# Values estimated by a neural network for possibly hypothetical materials (not first-principles results)

Calculations on migration of the selenium vacancy in BiGaSe3 in Ama2 (ion charge: -2, path: the easiest) with ML-r²SCAN+rVV10 on a learned potential's paths yield a migration energy barrier of 0.96 eV.
With ML-r2SCAN, we obtain for a (20-21)-oriented CdZr4N3 surface in P6_3/mmc a surface energy per unit area of 1.79 J/m².
Calculations on Th2In2Co2N3 in P42/mmc with ML-r2SCAN yield a plasma frequency of 2.68 eV.
With ML-r2SCAN, we obtain for LaNiRh in Imma a ρ(300 K) of 38.0 μΩ cm.
Calculations on I41/amd Mg2NF(001) on P3m1 CuScS2(11-20) with ML-r²SCAN+rVV10 with HSE06 band edges yield a valence band offset of Mg2NF with respect to CuScS2 of -1.00 eV.
Calculations on RbSbAs2 in P2_1/m with ML-r²SCAN+rVV10 yield a K0 of 22.2 GPa.
With ML-r²SCAN+rVV10 with HSE06 band edges, we obtain for a carbon-on-antimony substitution in Ba3SbN in P6_3/mmc (remark: further charges may be stable) a (+/0) defect level above the top of the valence band of 0.47 eV.
With ML-r²SCAN+rVV10, we obtain for the zinc(0001) [P6_3/mmc]/LiGa(111) [Fd-3m] interface (remark: this method failed a lab check) an interfacial work of separation of 1.09 J/m².
Calculations on the junction between PbTi0.5Sn0.5O3 and SrSn0.25Hf0.75O3 (substrate: AgNbO3(001)) with an ML model of a dielectric-dependent hybrid+SOC (remark: this method failed a lab check) yield a valence band offset of PbSn0.5Ti0.5O3 with respect to SrHf0.75Sn0.25O3 of 1.30 eV.
With ML-DD-RSH-CAM, we obtain for Mn on Zn's site in ZnIn2SnP4 in I-42m (remark: further charges may be stable) an acceptor ionization energy (0/-) of 1.57 eV.
Calculations on Cr2Mo4O9 in P-3 with ML-r²SCAN+U (remark: without LO-TO splitting) yield a top zone-centre optical mode of 696 cm⁻¹.
With ML-r2SCAN, we obtain for the (102) surface of Cs5SiBiTe2 in Pnma a surface energy per unit area of 0.18 J/m².